Approximate values from a learned model (not first-principles results)

Crystal	Space group	System	Functional	Remark	Result
MoAl2	No. 71	(001) facet	ML-r2SCAN	-	vacuum work function 4.3 eV
Sr3Sn2	No. 96	-	ML-r2SCAN	without LO-TO splitting	highest-frequency Γ mode without LO–TO splitting 159 cm^-1
Cd0.25Zn0.75O/Al0.75Ga0.25N on GaN(10−10)	-	-	ML-HSE06 + SOC	this method failed a lab check	conduction-band offset (Al0.75Ga0.25N minus Cd0.25Zn0.75O) 1.6 eV
La6Zn2O10(O2)	No. 8	S substituting for O, growth conditions most conducive to defect formation	ML-r2SCAN with HSE06 band edges	further charges may be stable	defect formation energy E^f for a mid-gap Fermi level 1.8 eV
I41/amd Sn(110) on P-3m1 CaMg2N2(0001)	-	-	ML-r2SCAN+rVV10 with HSE06 band edges	this method failed a lab check	n-SBH 2.4 eV
zircon-type ScPO4 (100) covered by Ru (0001)	-	-	ML-r2SCAN+rVV10 with HSE06 band edges	-	n-SBH 2.3 eV
Ti-terminated 211 MAX-type Ti2SnC (0001) covered by RuAl (110)	-	-	ML-r2SCAN+rVV10	this method failed a lab check	interface separation energy 5.0 J/m²
BiNiO3	No. 11	interchange of one Bi atom and one Ni atom, charge: 0	ML-r2SCAN+U	-	formation energy of a close antisite pair 1.7 eV
amorphous Al90Te10 oxide	-	-	ML-r2SCAN+rVV10	a learned potential made the glass	formation energy -3.0 eV atom⁻¹
Sr4Hf3SnO12	No. 2	Ta substituting for Hf	ML-r2SCAN with HSE06 band edges	further charges may be stable	(-/0) thermodynamic transition level above the valence band edge 5.2 eV
Ba2Cd2P3	No. 12	(001) facet, from the bulk band edges	ML-r2SCAN	-	ionization potential (IP) 2.8 eV
SrZn2Al3	No. 191	-	ML-r2SCAN	-	bulk modulus 67 GPa